Values estimated by a neural network for possibly hypothetical materials (not simulated directly).

ML-r2SCAN+rVV10 predicts that Fm-3m NaBr(100) on Im-3m Fe(100) (remark: this method failed a lab check) has an ideal work of separation (W_sep) of 0.51 J m-2.

ML-r2SCAN+rVV10 gives a MnTiO3(0001) (R-3)/AlP(110) (F-43m) junction (remark: this method failed a lab check) an ideal work of separation (W_sep) of 0.89 J m-2.